Predictions of a model fitted to DFT for possibly hypothetical materials

compound, symmetry, functional, electron Fröhlich coupling constant
NaPaSe2S, Cmcm, ML-r2SCAN+rVV10 and r2SCAN, 6.1
CsRaH3 (cesium radium hydride), No. 221, ML-DFT (r2SCAN), 1.68
AgGaMo2O8, P-3m1, ML-DFT (r2SCAN), 5.9
Ge3Ir2O3, R-3, ML-DFT (r2SCAN), 0.83
Na2Se2O7, P-1, ML-DFT (r2SCAN), 3.46
Sc4NaNdS8 (scandium sodium neodymium sulfide), No. 160, ML-r2SCAN+rVV10 and r2SCAN, 1.70
Ca3TeSe2, No. 38, ML-r2SCAN+rVV10 and r2SCAN, 1.40
RbEr(SeO3)Cl2, No. 2, ML-DFT (r2SCAN), 11.2
Na2BPdF6, C2/m, ML-DFT (r2SCAN), 10.8
Ra2Y3Hf2BO12, No. 2, ML-DFT (r2SCAN), 2.78
CsRbPrNbO5, No. 129, ML-DFT (r2SCAN), 3.8
Ca2MgWS6 (calcium magnesium tungsten sulfide), No. 14, ML-DFT (r2SCAN), 1.19
Ra4CaF10 (radium calcium fluoride), No. 87, ML-DFT (r2SCAN), 3.7
Cd2AlTaO6 (cadmium aluminum tantalum oxide), No. 14, ML-DFT (r2SCAN), 1.59
La2ScGaTe2O12, No. 8, ML-DFT (r2SCAN), 2.37
magnesium hydroxychloride, No. 19, ML-DFT (r2SCAN), 2.27
Zn2Sn2AsP3, No. 5, ML-r2SCAN+rVV10 and r2SCAN, 0.079
ordered In0.875Ga0.125Sb, No. 216, ML-r2SCAN+rVV10 and r2SCAN, 0.0311
KHg2AlTe4, I222, ML-r2SCAN+rVV10 and r2SCAN, 1.09
In3Ag3TeSe3O2, No. 1, ML-r2SCAN+rVV10 and r2SCAN, 0.44
Ge3Pt2S3, R-3, ML-DFT (r2SCAN), 0.256
TiMnRhSi (titanium manganese rhodium silicide), No. 216, ML-DFT (r2SCAN), 0.269
ZnBeS2 (zinc beryllium sulfide), No. 8, ML-DFT (r2SCAN), 0.72
HgGa2Se2S2, No. 63, ML-DFT (r2SCAN), 0.71